# Surrogate-model predictions for real and hypothetical materials

We ran ML-r2SCAN+rVV10 on Y3Ac2S2 [C2/m] (remark: probably metallic, and in good metals electrons carry most of the heat) and found that its minimum lattice thermal conductivity is 0.476 W/(m K).
We ran ML-r2SCAN+rVV10 on TaNb₃Cu₂Te₁₂ [R3̄m] (remark: probably metallic, and in good metals electrons carry most of the heat) and found that its minimum lattice thermal conductivity is 0.359 W/(m K).
We ran ML-r2SCAN+rVV10 on HfTi₃AgS₁₀ [P4̄2m] (remark: probably metallic, and in good metals electrons carry most of the heat) and found that its minimum lattice thermal conductivity is 0.707 W/(m K).
When Ca₅Pd₂Ag [I4/mcm] is calculated with ML-DFT-r2SCAN (remark: probably metallic, and in good metals electrons carry most of the heat), the minimum lattice thermal conductivity is 0.472 W/(m K).